Values estimated by a neural network for possibly hypothetical materials.

[an ML model of the study of adsorption in HSE06+D4 (starting from r²SCAN+rVV10's structures)] tetragonal W4Mo5Nb5Ta8 in I422, (100) surface: adsorption energy E_ads of CH3 calculated using HSE06 with the D4 dispersion correction = -0.41 eV
[ML-RPBE] trigonal Sb2Co3Ga in P-3m1, (10-12) surface: ΔE_CO* (RPBE) = -1.52 eV
[an ML model of the study of adsorption in HSE06 (starting from r²SCAN's structures)] cubic Fe5Mn24 in Pm-3n, (111) surface: CO adsorption energy (HSE06) = -2.13 eV
[an ML model of the study of adsorption in HSE06 (starting from r²SCAN's structures)] hexagonal OPd in P63/mmc, (11-20) surface: ΔE_H* (HSE06) = -1.16 eV
[ML-r2SCAN] orthorhombic Ag3Hf in Pmmn, (021) surface: O adsorption energy (r2SCAN) = -2.23 eV
[an ML model of the study of adsorption in HSE06+D4 (starting from r²SCAN's structures)] monoclinic Ti2NiCr3In2Tl4Te16 in C2, (100) surface: adsorption energy E_ads of CO calculated using HSE06 with the D4 dispersion correction = -0.55 eV
[ML-BEEF-vdW, on RPBE's structures] Ti2TlC in P63/mmc, (10-13) surface: BEEF-vdW adsorption energy of CO = -2.07 eV
[ML-RPBE] tetragonal Bi4PdRh in P4/mmm, (101) surface: Ead of H using RPBE = 0.13 eV
[ML-r2SCAN] Pt3Rh3Al2 in Pmmm, (112) surface: ΔE_ads(CO) at the r²SCAN level = -2.25 eV
[ML-r2SCAN] Cu3SiSe4 in I-42m, (103) surface: H adsorption energy (r2SCAN) = -0.54 eV
[an ML model of the study of adsorption in HSE06+D4 (starting from r²SCAN's structures)] orthorhombic Pd9IrNi63Co7 in Pmm2, (001) surface: adsorption energy E_ads of COOH calculated using HSE06 with the D4 dispersion correction = -1.34 eV
[an ML model of the study of adsorption in HSE06 (starting from r²SCAN+rVV10's structures)] trigonal ordered ZnGa1.75Al0.25 in P-3m1, (01-11) surface: CO adsorption energy (HSE06) = -0.22 eV